These calculated values have been blurred a little, so none is exact

According to approximate HSE06, the F_O–v_Hf center in monoclinic HfO2 (remark: the host may rearrange around F_O–v_Hf(-1); the host may rearrange around v_Hf(-2)) has an E_bind (F_O^+ + v_Hf^2- ⇌ (F_O–v_Hf)^-, positive = bound) of 1.76 eV.

At the approximate HSE06 level, the Ca_Al–Cl_O center in α-Al2O3 (R-3c, No. 167) shows an E_bind (p-type limit, EF = Ev, positive = bound) of -0.07 eV.

According to approximate HSE06, the Zn_Si–H_i center in diamond cubic Si has an E_bind (n-type limit, EF = Ec, positive = bound) of 0.81 eV.

At the approximate HSE06 level, C on N's site next to Li on Ga's site in wurtzite GaN (P63mc) (remark: C_N–Li_Ga can rearrange into a lower defect) shows an E_bind (neutral pair from neutral constituents, positive = bound) of 1.22 eV.